Machine-learning estimates for real and hypothetical materials (not calculations)

According to ML-r²SCAN, ScSnNbO6 in P42nm, tetragonal has a static permittivity of 26.6.
At the ML-r2SCAN and r2SCAN+rVV10 level, CsDyTe2 in R-3m shows a static permittivity of 11.8.
At the ML-r2SCAN+U and HSE06 level, TiCu5MoAs2O10 in P-1, triclinic shows a static permittivity of 13.2.
At the ML-r²SCAN level, Cs2PbS3 in P-1, triclinic shows a static permittivity of 8.6.
At the ML-r²SCAN level, Na3Li3LaAs3 in P2, monoclinic shows a static permittivity of 18.8.
According to ML-r2SCAN and r2SCAN+rVV10, Fr2NaTeCl7 in P4/mmm, tetragonal has a static permittivity of 7.8.
At the ML-r²SCAN level, Be3Si2O7 in P21 shows a static permittivity of 5.62.
At the ML-r2SCAN+U and HSE06 level, Ca2FeAsO6 in P4mm, tetragonal shows a static permittivity of 21.8.
According to ML-r²SCAN, Fr3GaF6 in Fm-3m, cubic has a static permittivity of 8.3.
At the ML-r2SCAN and r2SCAN+rVV10 level, Na2GaAlTe4 in I-42m, tetragonal shows a static permittivity of 14.1.
According to ML-PBEsol+U, YIrSbO6 in P312, trigonal has a static permittivity of 14.8.
At the ML-r2SCAN and r2SCAN+rVV10 level, Li2HgS2 in C2/m, monoclinic shows a static permittivity of 7.5.
At the ML-PBE0 level, SrZn2O3 in Cmc21 shows a static permittivity of 9.6.
At the ML-r2SCAN and r2SCAN+rVV10 level, Ba6Mg2CdAs6 in R3, rhombohedral shows a static permittivity of 17.9.
At the ML-HSEsol level, AlVO4 (aluminum vanadate) in P2/c, monoclinic shows a static permittivity of 24.1.
According to ML-r²SCAN, MgBe2AlCuS2O3 in P4/mmm has a static permittivity of 12.9.
According to ML-r²SCAN, CaGaO(BO3) in Ccc2, orthorhombic has a static permittivity of 6.8.
At the ML-r²SCAN level, ZnTbON in P4/mmm, tetragonal shows a static permittivity of 34.7.
According to ML-r2SCANh, RbBiO2 in Fd-3m has a static permittivity of 11.8.
According to ML-r2SCANh, GaAsO4 (gallium arsenate) in Pnma, orthorhombic has a static permittivity of 9.3.
According to ML-r2SCAN and r2SCAN+rVV10, CuCrSnS4 in P1, triclinic has a static permittivity of 14.2.
According to ML-r2SCAN+U and HSE06, LiYO2 in P21/c has a static permittivity of 11.5.
According to ML-r2SCANh, Mg2ScSbO6 in R3, rhombohedral has a static permittivity of 11.7.
According to ML-r2SCAN and r2SCAN+rVV10, Be5Hf4Se13 in I4/mmm, tetragonal has a static permittivity of 16.7.